Bi3Fe2GaO9 (Cc, no. 9) by ML-HSE06 -> predicted band gap Eg 3.45 eV
NaMoRuGa (Amm2, no. 38) by ML-HSE06 -> predicted band gap Eg 0.00 eV
Li2BaBr4 (I-42d, no. 122) by ML-HSE06 -> predicted band gap Eg 5.87 eV
BaNi(HfO3)2 (R-3m) by ML-HSE06 -> predicted band gap Eg 4.69 eV
VNi15Al4 (P4/m) by ML-HSE06 -> predicted band gap Eg 0.00 eV
BiInTe (Pnma, no. 62) by ML-HSE06 -> predicted band gap Eg 0.89 eV
MgAl4Se7 (R-3c, no. 167) by ML-DD-RSH-CAM -> predicted band gap Eg 3.40 eV
BiSi3N2 (P63/mmc, no. 194) by ML-HSE06 -> predicted band gap Eg 0.00 eV
Al2Se5 (C2/m, no. 12) by ML-DD-r2SCANH with spin-orbit coupling -> predicted band gap Eg 2.18 eV
C10H16O2 (C2, no. 5) by ML-HSE06 -> predicted band gap Eg 5.79 eV
CoSnO3 (R-3) by an ML model of an optimally tuned hybrid with spin-orbit coupling -> predicted band gap Eg 2.92 eV
K3ScO5 (C2/m, no. 12) by ML-HSE06 -> predicted band gap Eg 4.68 eV
Sr2GdTaO6 (P21/c) by ML-HSE06 -> predicted band gap Eg 5.37 eV
PtH2Br4 (P-1) by ML-HSE06 -> predicted band gap Eg 2.70 eV
AgCdInSiP2S2 (P-421m, no. 113) by ML-HSE06 -> predicted band gap Eg 1.83 eV
Na2SnTeO6 (R3) by ML-G0W0 with spin-orbit coupling -> predicted band gap Eg 5.32 eV
Ba2Ni3GeTe2Se5 (F-43m, no. 216) by ML-HSE06 -> predicted band gap Eg 0.79 eV
Cs2Li3MgHg2BiTe3 (P-1, no. 2) by ML-HSE06 -> predicted band gap Eg 1.30 eV
GaMoTe2 (C2/m) by ML-HSE06 -> predicted band gap Eg 0.00 eV
C6H6FN (P63mc, no. 186) by ML-HSE06 -> predicted band gap Eg 5.25 eV
SnBe3 (I4/mmm, no. 139) by ML-HSE06 -> predicted band gap Eg 0.00 eV
Hg3PaS2Cl6 (C2/m, no. 12) by ML-HSE06 -> predicted band gap Eg 2.43 eV
Sb4(P2S6)3 (P21/c, no. 14) by ML-HSE06 -> predicted band gap Eg 2.75 eV
K2ReF6 (dipotassium hexafluororhenate) (P-3m1, no. 164) by ML-HSE06 -> predicted band gap Eg 4.09 eV
Ca3BCNCl2 (Pnma, no. 62) by ML-HSE06 -> predicted band gap Eg 3.05 eV
VNi6Si (P4/mmm, no. 123) by ML-HSE06 -> predicted band gap Eg 0.00 eV
SrMgPF (P4/nmm, no. 129) by ML-HSE06 -> predicted band gap Eg 2.56 eV
MoSi63 (P-43m, no. 215) by ML-HSE06 -> predicted band gap Eg 0.87 eV
CaSnS2 (Pmc21) by ML-HSE06+D3 -> predicted band gap Eg 0.80 eV
InSnS3 (P-31m, no. 162) by ML-HSE06 -> predicted band gap Eg 1.33 eV
Ge6As4P2S21 (P321, no. 150) by ML-G0W0 with spin-orbit coupling -> predicted band gap Eg 3.22 eV
GaTi2VO8 (Pbca, no. 61) by ML-HSE06 -> predicted band gap Eg 3.19 eV